Estimates for ideal, clean interfaces

cubic TiRu (110)/4H-CdBr2 (0001) [4H polytype] junction
functional: estimated r²SCAN+rVV10
remark: this method failed a lab check: work of separation
W_sep: 0.53 J m-2

cubic HfO2 (110)/cubic AgSbF6 (110) junction
functional: estimated r²SCAN+rVV10
W_sep: 0.79 J m-2